Values estimated by a neural network for materials that may not exist

## Pm-3m HoHg(110) on Ia-3d Y3Al5O12(100)
ML-r2SCAN+rVV10 results
interfacial dipole shift: 1.18 eV

## tetragonal CdAs2 (110) deposited on hexagonal BN (0001)
ML-r2SCAN+rVV10 results
interfacial dipole shift: 0.64 eV

## P21/c Ca3WO6(10-1) on P63/mmc WSe2(0001)
ML-r2SCAN+rVV10 results
interfacial dipole shift: 0.02 eV

## Pnma Sr2Ge(100) on I-42d CuGaTe2(110)
ML-r2SCAN+rVV10 results
interfacial dipole shift: -2.33 eV

## tetragonal PdHg (110) deposited on trigonal ZrS2 (0001)
ML-r2SCAN+rVV10 results
interfacial dipole shift: -0.90 eV

## cubic BaSnO3 (100) deposited on cubic PbS (100)
ML-r2SCAN+rVV10 results
interfacial dipole shift: 0.01 eV

## cubic NaBr (100) deposited on rhombohedral KHoS2 (10-14)
ML-r2SCAN+rVV10 results
interfacial dipole shift: -0.01 eV

## orthorhombic LaScO3 (100) deposited on B1 MgO (100)
ML-r2SCAN+rVV10 results
interfacial dipole shift: 0.39 eV